Machine-learning estimates, not calculations

At the ML-r2SCAN+rVV10 level, a MnPd(110)/FeB(110) stack shows a work of separation of 3.3 J/m².
At the ML-r2SCAN+rVV10 level, Ce(001) on GaPO4(01−12) (berlinite structure) (remark: this method failed a lab check: a work of adhesion's change between two substrates) shows a work of separation of 2.29 J/m².